Calculated results with some random noise added

approximate HSE06 predicts that the C_N-Sc_Ga pair in wurtzite GaN [P63mc] has a transition level above valence band (0/-1) of 1.26 eV.
approximate r2SCAN gives Sn(i) [0] in bulk 2H-MoS2 (unpaired electrons: 2) (remark: r2SCAN's barrier changed by -0.24 eV from the smaller supercell to the larger, so it may not be converged in the cell's size; In r2SCAN, at the lowest form, 2.0 electrons are in levels that lie above the host's conduction edge or under 0.15 eV below it, so they may be the host's, and the defect may not hold this charge there; In r2SCAN, at the highest saddle, 1.0 electrons are in levels that lie above the host's conduction edge or under 0.15 eV below it, so they may be the host's, and the defect may not hold this charge there; If the spin changes on the way, to 0 unpaired electrons, the barrier in r2SCAN could be as low as 0.82 eV) a migration barrier (within the (0 0 1) plane) of 1.4 eV.
approximate HSE06 gives a complex of F in place of one Te atom and a vacant Cd site in zinc-blende CdTe a defect-pair binding energy for F_Te(+1) + v_Cd(-2) → F_Te–v_Cd(-1) of 1.31 eV.
approximate r2SCAN predicts that Cl interstitial [-1] in rutile SnO2 has a migration energy (along [0 0 1]) of 0.46 eV.
approximate HSE06 predicts that the 1NN complex of a single N atom replacing O with Hf on the In sublattice in bixbyite In2O3 has a transition level for +2/+1 relative to the VBM of 1.52 eV.
approximate HSE06 gives a complex of Ta on the Hf sublattice and La at a site normally held by Hf at nearest-neighbour separation in polar orthorhombic HfO2 a binding energy (positive if they attract) (Fermi level at mid-gap) of 0.15 eV.
approximate HSE06 predicts that Al on Zn's site next to interstitial F in crystalline InGaZnO4, with Ga and Zn ordered in rows (remark: the host may rearrange around Al_Zn–F_i(+1); F_i can rearrange into a lower defect) has a binding energy (positive if they attract) (Fermi level at the valence band's top) of 0.06 eV.
approximate r2SCAN gives As interstitial, q = +3 in LaAlO3 (rhombohedral) (remark: At the highest saddle the closed shell isn't the lowest electronic state) a kinetic barrier to long-range diffusion (in all three dimensions) of 1.25 eV.